- KCoPO4·H2O [Pc]: ML-HSE estimated band gap 4.9 eV
- Ca4PCl5 [C2/m]: ML-HSE estimated band gap 2.8 eV
- Cs2Ge4Te4S [P21]: ML-G0W0 with spin-orbit coupling estimated band gap 1.8 eV
- Zn2CaRbSi3BO11 [P212121]: ML-DD-RSH-CAM with spin-orbit coupling estimated band gap 8.5 eV
- SnCsPS4 [P21/c]: ML-HSE estimated band gap 2.7 eV
- Ga3Co3Au3S16 [P2/m]: ML-HSE estimated band gap 0.0 eV
- Cs4V2Te3O2F22 [C2]: ML-HSE estimated band gap 4.6 eV
- SbO2Cl [C2/c]: ML-HSE estimated band gap 2.9 eV
- Hf2GeO6 [P42/mnm]: ML-DD-r2SCANH with spin-orbit coupling estimated band gap 5.9 eV
- Zr9Hf2PoO24 [C2/m]: an ML model of an optimally tuned hybrid with spin-orbit coupling estimated band gap 4.3 eV
- LaCaHOCl2 [P4/nmm]: ML-HSE estimated band gap 5.0 eV
- Sr3Au2As4 [C2/m]: ML-HSE estimated band gap 0.0 eV
- CsPt2Al [I-42d]: ML-HSE estimated band gap 0.0 eV
- ordered Cs0.6K0.4InTe [P4/n]: ML-HSE estimated band gap 1.4 eV
- CdBi2GeO6 [P21/c]: ML-DD-r2SCANH with spin-orbit coupling estimated band gap 3.9 eV
- Rb2YAcSe4 [C2/c]: ML-HSE estimated band gap 3.0 eV